# Learned estimates of DFT results for possibly hypothetical materials

ML-r²SCAN run on Sn8Al18Ti6Ta3Sr6 (space group C2/m) finished: formation enthalpy with spin-orbit coupling = -0.38 eV per atom
ML-r2SCAN+rVV10 shifted to the HSE06 gap run on CeAgH5PbCBr11 (space group Pnma) finished: Abbe number = 19.0
ML-r²SCAN run on MnZn2Ga3Au2 (space group C2/m) finished: ε′(633 nm) = -8.7
ML-r2SCAN+rVV10 with HSE06 band edges run on InTe(111)/WS2(0001) Schottky contact (remark: this method failed a lab check) finished: hole Schottky barrier = 1.03 eV
ML-r²SCAN run on RuFe5Al7O20 (space group P3m1) finished: atomisation energy per atom = 5.85 eV per atom
ML-r²SCAN run on EuIr2Cu3 (space group P4/mmm) finished: dip reflectivity R_dip = 53.5 %
ML-r²SCAN run on Ru8Co4GaCr3 (space group P21/c) finished: phonon free energy at 50 K = 34.8 meV atom⁻¹
ML-r2SCAN+rVV10 shifted to the HSE06 gap run on Tl9H12RhN6O6 (space group P-1) finished: photovoltaic efficiency limit of a 0.5 μm film from direct optical transitions = 16.5 %